## Ti5Mn2Cr3Cu5O20 in P222, no. 16
ML-hybrid DFT (HSE06) results
ε∞: 5.6

## AgPt(VO4)2 in P-1, no. 2
ML-hybrid DFT (HSE06) results
ε∞: 7.4

## Mg3Ni3MnO8 in R-3m, no. 166
ML-HSE06, on the structure from r2SCAN+U results
ε∞: 4.1

## MnGeSbO6 in I4_1/acd, no. 142
ML-r2SCAN+U and HSE06 results
ε∞: 4.3

## Rb2CuPdF6 in I4/mmm, no. 139
ML-hybrid DFT (HSE06) results
ε∞: 2.7

## AgAuInTaO4 in P2_1/m, no. 11
ML-DFT (r2SCAN) results
high-frequency dielectric constant ε∞ (r2SCAN): 7.2

## cadmium iodide (CdI2) in P3m1, no. 156
ML-r2SCAN and r2SCAN+rVV10 results
ε∞: 4.9

## Cs4Li2Ga3Cu3Cl18 in P-1
ML-DFT (r2SCAN) results
ε∞: 2.9